Surrogate-model predictions

{"compound": "Pb(001) on Ni2Si(101) (Co2Si structure)", "method": "estimated r²SCAN+rVV10", "remark": "this method has passed no lab check, and failed one on pairs that react", "work of separation [J/m²]": 1.75}
{"compound": "Co2MnSi(211)/Fe(100)", "method": "estimated r²SCAN+rVV10", "work of separation [J/m²]": 4.18}
{"compound": "V6C5(0001)/RuTe2(111)", "method": "estimated r²SCAN+rVV10", "remark": "this method failed a lab check: work of separation", "work of separation [J/m²]": 2.8}
{"compound": "CoAl(110)/AlP(110)", "method": "estimated r²SCAN+rVV10", "remark": "this method failed a lab check: work of separation", "work of separation [J/m²]": 2.17}
{"compound": "SiTe2(01-11)/PtIn2(110)", "method": "estimated r²SCAN+rVV10", "work of separation [J/m²]": 1.04}
{"compound": "Na2PtO2(010)/ZnF2(100)", "method": "estimated r²SCAN+rVV10", "work of separation [J/m²]": 1.09}
{"compound": "ZrOS(100)/BaO(100)", "method": "estimated r²SCAN+rVV10", "work of separation [J/m²]": 1.95}
{"compound": "NbIr(100)/MgPd(111)", "method": "estimated r²SCAN+rVV10", "work of separation [J/m²]": 3.84}